Formula & Symmetry & Case & Functional & Result \\
\hline
Sn2SiSe4 & P21/m & - & ML-r2SCAN+rVV10 shifted to the HSE06 gap & direct-transition absorption onset at α = 10 × 10⁴ cm⁻¹ 2.4 eV \\
Al0.375Ga0.625As/Al0.625Ga0.375As0.375Sb0.625 on InP(001) & - & - & ML-HSE06 + SOC & predicted E$_{g}$(Al$_{0.375}$Ga$_{0.625}$As) 1.2 eV \\
RbDyMo$_{2}$O$_{8}$ & P2/c & - & ML-r2SCAN & ionic dielectric constant 7 \\
La$_{6}$Sb$_{5}$Sn & Cmmm & - & ML-r2SCAN & lowest free-carrier plasma energy 2.3 eV \\
CaSn$_{3}$O$_{4}$ & Pm & - & ML-r2SCAN+rVV10 & bulk modulus 34 GPa \\
Pd5Cu4In & P4/mmm & - & ML-r2SCAN & C$_{abs}$/V of a small sphere in water (400–700 nm) 21 μm²/μm³ \\
MgHfIn$_{2}$ & P4/mmm & - & ML-r2SCAN & stiffness coefficient c$_{33}$ 145 GPa \\
Hf$_{2}$AuC & P6$_{3}$/mmc & - & ML-r2SCAN & (ρλ)_max (worst transport axis) 18 ×10⁻¹⁶ Ω m² \\
Na$_{3}$(NO$_{3}$)$_{2}$(N$_{3}$) & Cmc2$_{1}$ & - & ML-r2SCAN & maximum e$_{31}$,f 0.25 C/m2 \\
Y2MnRu3Si4 & P-4m2 & - & ML-r2SCAN & ω$_{p}$,max 3.5 eV \\
BeSnO3 & Pnma & neutral Be vacancy, Be-rich & ML-r2SCAN & formation energy before geometry optimization 10 eV \\
FeTi4Sn3O16 & Cmmm & - & ML-r2SCAN+U & saturation magnetic polarisation J$_{s}$ 0.02 T \\